Mg3TeSe2 (Cc), (010) surface by ML-r2SCAN+rVV10 → surface energy per unit area 0.5 J/m²
intermetallic MnFe4Ga(100) surface (P-1) by ML-r2SCAN → surface energy per unit area 2.0 J/m²